Estimates from a network trained on simulations for possibly hypothetical materials.

| crystal | theory | remark | result |
|---|---|---|---|
| ZnTe/Zn₀.₁₈₇₅Cd₀.₈₁₂₅S₀.₉₃₇₅Se₀.₀₆₂₅ heterostructure grown on InP(001) | ML-HSE06+SOC | this method failed a lab check | CBO (Zn₀.₁₈₇₅Cd₀.₈₁₂₅S₀.₉₃₇₅Se₀.₀₆₂₅ relative to ZnTe) -1.3 eV |
| Si₀.₇₈₁₂₅Ge₀.₁₂₅Sn₀.₀₉₃₇₅/SiGe (Ge content 34.375%) heterostructure grown on ZnSe(001) | ML-HSE06+SOC | this method failed a lab check | CBO (Si₀.₆₅₆₂₅Ge₀.₃₄₃₇₅ relative to Si₀.₇₈₁₂₅Ge₀.₁₂₅Sn₀.₀₉₃₇₅) 0.0 eV |
| In₀.₂₅Ga₀.₇₅As₀.₇₅Sb₀.₂₅/InGaAs (In content 75%) heterostructure grown on In₀.₃₇₅Al₀.₆₂₅As(001) | ML-HSE06+SOC | this method failed a lab check | CBO (In₀.₇₅Ga₀.₂₅As relative to In₀.₂₅Ga₀.₇₅As₀.₇₅Sb₀.₂₅) -0.3 eV |
| InAlP (In content 93.75%)/InAlAs (In content 18.75%) heterostructure grown on InP(001) | ML-HSE06+SOC | this method failed a lab check | CBO (In₀.₁₈₇₅Al₀.₈₁₂₅As relative to In₀.₉₃₇₅Al₀.₀₆₂₅P) 0.4 eV |